- CuNaF5 [C2/c, no. 15]: ML-r²SCAN me* 1.2 m_e
- GaAs/In0.1875Al0.8125As0.0625P0.9375 heterostructure on a (001) Al0.3125Ga0.6875As substrate: ML-HSE06 with spin–orbit coupling (remark: this method failed a lab check) VBO (GaAs relative to In0.1875Al0.8125As0.0625P0.9375) 0.8 eV
- amorphous La75Ni18Ge7 oxide: ML-r2SCAN+rVV10 (remark: a learned potential made the glass) E 79 GPa
- niobium, dilute Pd solute: ML-r²SCAN heat of solution ΔH_sol from the pure element -0.9 eV
- Ni4Cd2Sb3N9 [P3112, no. 151]: ML-r2SCAN+rVV10 modulus of elasticity in shear 55 GPa
- In3Se4 [Pm-3m]: ML-r²SCAN bulk modulus B0 62 GPa
- TaC(100)/WSi2N4 monolayer: ML-r2SCAN+rVV10 unrelaxed W_sep 0.4 J m-2
- NH4Sb(AsO4)F·H2O [P-1, no. 2]: ML-r2SCAN+rVV10 me* 1.0 m_e